Estimated by a model fitted to DFT

According to ML-predicted HSE06, substitutional bromine on the nitrogen site neighboring substitutional manganese on the aluminum site in w-AlN (remark: shallow levels aren't counted) has a (2+/3+) defect level below the bottom of the conduction band of 5.53 eV.
According to estimated HSE06, substitutional sulfur on the oxygen site neighboring a potassium interstitial defect in hafnon (HfSiO4) (remark: shallow levels aren't counted) has a (-/+) defect level below the bottom of the conduction band of 1.26 eV.
At the ML-HSE06 level, substitutional tin on the gallium site neighboring substitutional tantalum on the gallium site in wurtzite GaN (space group P63mc, #186) (remark: shallow levels aren't counted) shows a (+/2+) defect level below the bottom of the conduction band of 0.74 eV.
At the surrogate HSE06 level, a copper interstitial defect neighboring a nitrogen interstitial defect in m-ZrO2 (remark: shallow levels aren't counted) shows a (3+/4+) defect level below the bottom of the conduction band of 3.63 eV.
At the ML-estimated HSE06 level, substitutional fluorine on the oxygen site neighboring a chromium interstitial defect in monoclinic HfO2 (remark: shallow levels aren't counted) shows a (0/+) defect level below the bottom of the conduction band of 1.18 eV.
According to ML-estimated HSE06, substitutional lithium on the tungsten site neighboring substitutional titanium on the tungsten site in tungstenite (WS2) (space group P63/mmc, #194) (remark: shallow levels aren't counted) has a (-/0) defect level below the bottom of the conduction band of 1.45 eV.
At the ML-HSE06 level, substitutional magnesium on the germanium site neighboring a hydrogen interstitial defect in zinc-blende SiGe (space group F-43m, #216) (an ordered alloy) (remark: shallow levels aren't counted) shows a (-/+) defect level below the bottom of the conduction band of 1.03 eV.
According to ML-predicted HSE06, substitutional iron on the molybdenum site neighboring interstitial sulfur in molybdenite (MoS2) (space group P63/mmc, #194) (remark: shallow levels aren't counted) has a (+/2+) defect level below the bottom of the conduction band of 1.25 eV.
According to surrogate HSE06, substitutional chlorine on the carbon site neighboring substitutional chlorine on the carbon site in 4H-SiC (space group P63mc, #186) (remark: shallow levels aren't counted) has a (4+/6+) defect level below the bottom of the conduction band of 2.54 eV.
At the ML-HSE06 level, substitutional indium on the gallium site neighboring a vacancy on the phosphorus sublattice in cubic GaP (remark: shallow levels aren't counted) shows a (-/+) defect level below the bottom of the conduction band of 1.07 eV.
At the ML-HSE06 level, substitutional carbon on the oxygen site neighboring substitutional selenium on the oxygen site in alpha-quartz SiO2 (remark: shallow levels aren't counted) shows a (+/2+) defect level below the bottom of the conduction band of 5.58 eV.
According to ML-predicted HSE06, substitutional fluorine on the arsenic site neighboring substitutional tellurium on the arsenic site in zinc-blende GaAs (remark: shallow levels aren't counted) has a (+/3+) defect level below the bottom of the conduction band of 1.06 eV.
According to ML-estimated HSE06, Al on B's site next to W on B's site in h-BN (space group P63/mmc) (remark: shallow levels aren't counted) has a (-/0) defect level below the bottom of the conduction band of 1.2 eV.
According to surrogate HSE06, substitutional nickel on the silicon site neighboring a lithium interstitial defect in sinoite (Si2N2O) (remark: shallow levels aren't counted) has a (0/+) defect level below the bottom of the conduction band of 6.6 eV.
At the ML-estimated HSE06 level, a substitutional zinc dopant neighboring a sodium interstitial defect in diamond cubic Si (remark: shallow levels aren't counted) shows a (-/0) defect level below the bottom of the conduction band of 0.88 eV.